A machine-learned model estimated all of the following values to approximate the stated functional; they are not calculations or measurements. Some random noise has been added.

The ML-predicted r2SCAN result for the work of separation after relaxation of an interface holding 6.8e14 H atoms per square centimetre between Al3Sc(111) and ZrC(001) (rock salt structure) (remark: not checked against measurements) is 1.4 J/m².
We consider rhombohedral oxyfluoride-type YOF(0001) coated with Cu(001), with 2.7 atoms/nm² of B at the boundary (remark: this method failed a lab check: a work of adhesion's change between two substrates), for which the ML-predicted r2SCAN+rVV10 relaxed work of separation is 0.5 J/m².
We report the ML-predicted r2SCAN+rVV10 work of separation after relaxation for the TiAl(101)/rutile-type IrO2(100) boundary decorated with O at 5.7 atoms per nm² (remark: this method has passed no lab check, and failed one on pairs that react) as about 4.47 J/m2.
Here the relaxed separation work (lower of the values for leaving the impurity on the film or on the substrate) for the In(101)-on-B-ended aluminium diboride-type TaB2(0001) interface carrying 3/4 ML of H (remark: this method has passed no lab check, and failed one on pairs that react) is given by ML-predicted r2SCAN+rVV10 as 0.8 J/m².
For the relaxed separation work of an overlayer of Au(111) on SiC(110) (zinc blende structure) with S at a dose of 6.4e14 cm^-2 at the buried interface (remark: not checked against measurements), ML-predicted r2SCAN yields about 0.04 J/m2.
With ML-predicted r2SCAN+rVV10, the work of separation for the interface between CuAu(101) and ζ-Fe2N-type V2C(110) containing 11.7 atoms of S per square nanometre (remark: this method has passed no lab check, and failed one on pairs that react) is 1.3 J/m2.
For an interface holding H at an areal density of 7.6 nm^-2 between Ag(111) and C40-type VSi2(11-21) (remark: not checked against measurements), ML-predicted r2SCAN gives the work of separation (relaxed, with the impurity staying on whichever surface gives the lower energy) as 1.44 J/m2.
System: the Au(111)-on-HfN(110) (rock salt structure) interface carrying 6.9e14 Cl atoms per square centimetre (remark: this method has passed no lab check, and failed one on pairs that react); functional: ML-predicted r2SCAN+rVV10; separation energy per unit area (after relaxation, impurity kept on the side that minimizes the energy): 0.3 J/m2.
The relaxed film-substrate work of separation that ML-predicted r2SCAN+rVV10 assigns to Pt(001) deposited over 9.4 C atoms per square nanometre on zircon-type HfSiO4(100) (remark: this method failed a lab check: a work of adhesion's change between two substrates) is 1.3 J/m2.
